Surrogate-model predictions

Calculations on Sb on Si's site next to interstitial Be in alpha-quartz SiO2 (P3221) with ML-HSE yield an E$_{b}$ for Fermi level at the valence band maximum (isolated defects minus complex) of -1.9 eV.
With estimated HSE, we obtain for Bi on Si's site next to O on Si's site in diamond cubic Si (Fd-3m) an E$_{b}$ for neutral defects (isolated defects minus complex) of 1.82 eV.
Calculations on the phosphorus-iodine pair (P$_{Si}$–I$_{Si}$) in 4H-carborundum with surrogate HSE yield an E$_{b}$ for (I$_{Si}$–P$_{Si}$)$^{-}$ formed from I$_{Si}^{2-}$ + P$_{Si}^{+}$ (isolated defects minus complex) of 1.04 eV.
Calculations on O on N's site next to interstitial Mn in wurtzite GaN (P63mc) with ML-HSE yield an E$_{b}$ for Fermi level at the conduction band minimum (isolated defects minus complex) of 0.26 eV.
With ML-estimated HSE, we obtain for the chromium-beryllium pair (Cr$_{i}$–Be$_{Hf}$) in hafnium dioxide (Pca2$_{1}$, orthorhombic) an E$_{b}$ for (Be$_{Hf}$–Cr$_{i}$)$^{+}$ formed from Be$_{Hf}^{2-}$ + Cr$_{i}^{3+}$ (isolated defects minus complex) of 3.06 eV.
With ML-estimated HSE, we obtain for a defect pair of an interstitial vanadium atom and carbon at the oxygen position in monoclinic zirconium oxide an E$_{b}$ for (C$_{O}$–vanadium$_{i}$)$^{+}$ formed from C$_{O}^{-}$ + vanadium$_{i}^{2+}$ (isolated defects minus complex) of 2.45 eV.
With ML-predicted HSE, we obtain for N on O's site next to S on O's site in bixbyite In2O3 (Ia-3) an E$_{b}$ for neutral defects (isolated defects minus complex) of 0.49 eV.